amorphous Zr54Hf36La10 oxide; ML-r2SCAN with HSE06's shift (remark: a learned potential made the glass; this method failed a lab check); predicted Tauc optical gap 5.2 eV
a-(SiO₂)₀.₇₆₅(Sc₂O₃)₀.₂₃₅; ML-r2SCAN with HSE06's shift (remark: a learned potential made the glass; this method failed a lab check); predicted Tauc optical gap 6.1 eV